Surrogate-model predictions

| Formula | Case | Theory | Remark | Result |
|---|---|---|---|---|
| 4H-SiC | Hf on interstitial sites in the +2 charge state | ML-estimated HSE06 | - | long-range migration barrier 2.31 eV |
| polar orthorhombic HfO2 | Nb occupying one Hf site and one Be atom in an interstitial position on neighbouring sites | ML-estimated HSE06 | shallow levels aren't counted | E_C − ε(+2/+1) 2.29 eV |